Estimates, from a fitted model

# ML-estimated lattice parameter a [Å]; ML-estimated temperature of fusion [kelvin]; ML-estimated mean atomic volume [Å^3]; ML-estimated compression modulus [gigapascals]
cubic Cu3Ho3Sb4 (I-43d): 9.2 1662 21.5 82
Fm-3m Er6Al16Rh7: 8.7 1700 17.22 126
hexagonal V6Al6Gd (P6/mmm): 7.7 1812 15.79 126
hexagonal Mn2Ho3N6 (P63/m): 7.7 1868 12.73 151
Fm-3m RbCeF4: 6.4 1322 17.52 50
R-3 La4Si3Se6O6: 10.4 1502 20.5 62
cubic EuNaF3 (Pm-3m): 4.72 1247 15.30 52
tetragonal Fe0.06Rh1.94Si2Yb (I4/mmm): 4.09 1938 15.82 174
tetragonal Cd2YGe2 (I4/mmm): 4.29 1177 21.5 69
tetragonal Ag7CsO4 (P4/n): 9.6 972 18.72 47.1
tetragonal InSr3Se4Cl (I4/mcm): 9.1 1491 27.8 40.9
tetragonal Ca3Cu2Cl2S4 (I4/mmm): 4.15 1164 20.6 50
cubic AlCdDy4 (F-43m): 9.7 1219 26.8 56
cubic Ru4Sn12Sr (Im-3): 9.1 1288 22.3 97
rhombohedral KBiTe2 (R-3m): 4.53 1028 36.3 28.7
hexagonal Nd0.97Ce0.03Cl2.25I0.75 (P63/m): 9.3 996 28.5 35.9